# Neural-network predictions for real and hypothetical materials

We ran ML-RPBE on the (010) face of CaAl2Co8Sn4 (P1, triclinic) and found that its adsorption energy of COOH by RPBE is -1.2 eV.